hexagonal Ba₃Te₂O₉ (P6₃/mmc), F replacing O (F(O)), in the growth that favours it most by ML-r2SCAN with HSE06 band edges (remark: further charges may be stable) -> defect formation energy at mid-gap 0.86 eV
cubic Fr₂MnCl₆ (Fm3̄m) by ML-r2SCAN+U+rVV10 -> G-modulus 8.2 GPa
melt-quenched amorphous Ge₂₂As₅₈Sb₂₀ by ML-r2SCAN+D3 (remark: a learned potential made the glass) -> ΔE_form 0.01 eV atom⁻¹
SrSi (P213) by ML-DFT-r2SCAN -> εs 20.6
GaNbO4 (Cmcm), (112) surface, from the bulk band edges by ML-DFT-HSE06 -> ionization energy 8.92 eV
SrO(100) with a Tm(101̄0) overlayer by ML-r2SCAN+rVV10 (remark: this method failed a lab check) -> ideal work of separation (W_sep) 1.17 J/m^2
crystalline V3MoN4 on amorphous HfO2 by ML-DFT-r2SCAN (remark: a learned potential made the glass; this method failed a lab check) -> effective gate work function φm,eff 3.99 eV
Ni(AlF4)F (P-1) by ML-DFT-HSE06 -> optical permittivity ε_opt 2.10
rhombohedral Ho₂Pt₃Bi (R3̄m), neutral Pt-site vacancy (V(Pt)), Pt-rich by ML-DFT-r2SCAN -> ΔEf 1.48 eV
rhombohedral P₂H₁₈AuC₂₉SN₃ (R3m) by ML-r2SCAN+rVV10 -> electron band mass 2.68 m₀
HFeP2O7 (P-1), (100) surface by ML-DFT-r2SCAN -> ionization energy 8.07 eV
crystalline HfYC₂ electrode on a-ZrO₂ by ML-DFT-r2SCAN (remark: a learned potential made the glass) -> work of separation W_sep without relaxation 4.25 J/m^2
YVFeGe2 (P-1) by ML-DFT-r2SCAN -> estimated energy gap 0.00 eV
tetragonal Mg₂Cd₃Se₅ (I4̄m2), F replacing Se (F(Se)) by an ML model of the study of a defect (r2SCAN+rVV10, against HSE06's band edges, with one trapped carrier's self-interaction removed) (remark: further charges may be stable) -> energy of formation of the defect with the Fermi energy at the gap centre, in the growth limit that favours it 1.19 eV
tetragonal BaInO (P4/mmm) by ML-DFT-r2SCAN -> ΔEf -1.79 eV atom⁻¹
a-SiO₂/a-HfO₂ (oxide layer: 50% Ga + 50% P) by ML-DFT-r2SCAN (remark: a learned potential made the glass; this method failed a lab check; the HfO2 is largely crystalline) -> Vth shift -0.156 V